Neural-network predictions for possibly hypothetical materials (not simulated directly)

Y₂Ir₄ZnGe₃ in P4̄m2, (112) slab
functional: ML-RPBE
adsorption energy of CO by RPBE: -1.89 eV